Li4Tl3CoO8 in P21/c, no. 14 was studied in ML-r2SCAN, where its hole mass equals 2.95 m_e.
Within ML-r2SCAN, NiCuF4 in P21/c, no. 14 is found to have a hole mass of 9.5 m_e.
Within ML-r²SCAN+rVV10, Cu2ReCl6 in P321, no. 150 is found to have a hole mass of 7.2 m_e.
Within ML-r2SCAN, SrAl2P2 in P3, no. 143 is found to have a hole mass of 0.51 m_e.
Within ML-r²SCAN+U, SnP4O12 in C2/c, no. 15 is found to have a hole mass of 11.8 m_e.
Al4S3 in Pnnm (carriers: holes) was studied in ML-HSE06 with spin-orbit coupling where it matters, averaged at 300 K, over all directions, where its mean hole mass in HSE06 equals 0.39 mₑ.
Within ML-r²SCAN+U, Mn2CrTaO6 in R32 is found to have a hole mass of 5.4 m_e.
Within ML-r2SCAN, BaLaAgS3 in Cmcm is found to have a hole mass of 1.35 m_e.
Ho4Si2O7Se3 in I41/amd, no. 141 was studied in ML-r2SCAN, where its hole mass equals 1.37 m_e.
Within ML-r2SCAN, Eu(OH)F in P63mc, no. 186 is found to have a hole mass of 27.2 m_e.
Within ML-r²SCAN+rVV10, Y4Cd2Te3Se5 in P3, no. 143 is found to have a hole mass of 0.74 m_e.
C24H31BN9Bi in R3m, no. 160 was studied in ML-r²SCAN+rVV10, where its hole mass equals 7.2 m_e.